Provenance: each value below was estimated by a machine-learned model emulating the named method, and none was calculated or measured. Some random noise has been added.

The solute segregation energy (energy with the dopant at its preferred interface site less that with it in the semiconductor) obtained with ML-estimated r2SCAN for a single Hf interstitial at the interface of SiGe (001) with an overlayer of YCu2 (remark: an idealized interface) is -2.8 eV.
The ML-estimated HSE06 prediction for the binding energy for neutral defects (energy released on pairing) of Sn-site Sb next to O-site C in cassiterite (stannic oxide) is 1.8 eV.
Our ML-estimated r2SCAN estimate of the relaxed separation work (lower of the values for leaving the impurity on the film or on the substrate) for Cu (111)/TaN-ended TaN (11-21) (ε-TaN type) with Cl at a dose of 1.3e15 cm^-2 between film and substrate (remark: not checked against measurements) is 1.6 J m-2.
ML-estimated r2SCAN segregation energy (dopant energy at the best interface site minus that inside the semiconductor) for ZrCr2 on Si (001) with the Li interstitial at the interface (remark: an idealized interface): -1.3 eV.
The ML-estimated r2SCAN result for the relaxed separation energy per unit area of the TiN (001)/MnP-structured NiGe (210) stack with a sheet density of 5.0e14 Ti atoms per cm² between the layers (remark: not checked against measurements) is 1.36 J m-2.
ML-estimated r2SCAN segregation energy (negative when the best interface site is more stable than a site inside the semiconductor) for one Co atom in an interstitial position at the junction of Sb and SiGe (110) (remark: an idealized interface): -0.79 eV.
What does ML-estimated r2SCAN give for the separation energy per unit area (after relaxation, impurity kept on the side that minimizes the energy) of Li (110)/rock salt-structured HfC (110) with Zr impurities at 9.3e14 cm⁻² between film and substrate (remark: not checked against measurements)? 1.8 J m-2.
Using ML-estimated HSE06, we find that the pairing energy (positive if bound) for neutral defects for the P_Si–Cu_i center in zinc blende Si0.5Ge0.5 (atomically ordered alloy) is about 0.5 eV.
Evaluating the neutral-pair binding energy (positive when the pair is more stable than its separate neutral parts) for substitutional Nb on the Mo site as a nearest neighbour of an added Na atom on top of the layer in 1L-MoS2 with ML-estimated HSE06 gives 2.33 eV.
The ML-estimated HSE06 complex binding energy for neutral defects (> 0 is attractive) for an As-on-Zr substitution neighboring a Cl interstitial defect (As$_\text{Zr}$–Cl$_\text{i}$) in zircon (ZrSiO$_{4}$) is 5.6 eV.
The ML-estimated r2SCAN segregation energy (energy change on moving the dopant from inside the semiconductor to its most stable interface site) for the As_Si substitutional defect at an interface site in the Ir/Si (110) stack (remark: an idealized interface) is -0.71 eV.
The ML-estimated HSE06 result for the binding energy of the complex (positive means attraction) for neutral defects of a complex of Ni at an interstitial site and a Co substitutional in α-Ge is about 1.66 eV.
Turning to a dopant-vacancy complex of composition P2N2V in diamond-cubic Ge, the ML-estimated HSE06 total binding energy (fully separated minus clustered, neutral charge states throughout) amounts to 6.51 eV.
Property: association energy (neutral pair from neutral constituents, energy cost of separating the pair); system: C in an interstitial position paired with Zn in an interstitial position in hexagonal La₂O₃ (P-3m1); ML-estimated HSE06 value: 4.07 eV.
The entry for a defect pair of C substituting for Ga and Ta substituting for Ga in wurtzite gallium(III) nitride records the ML-estimated HSE06 binding energy (positive if they attract) (between neutral defects) as about 1.4 eV.
Here the pairing energy (neutral defects, > 0 is attractive) for the N-Sc pair (N_i–Sc_i) in CuAu-I ordered In0.5Ga0.5As (P-4m2, atomically ordered alloy) is given by ML-estimated HSE06 as 2.7 eV.
